Machine-learning estimates, not calculations

{"formula": "Fm-3m Pb(100) on I4/mcm Ir3Si(001)", "xc": "surrogate r2SCAN+rVV10", "work of separation per unit area [J/m²]": 2.79}
{"formula": "CuBSe2(110) covered by Hf2Te(100)", "xc": "surrogate r2SCAN+rVV10", "remark": "this method failed a lab check: work of separation", "work of separation per unit area [J/m²]": 1.37}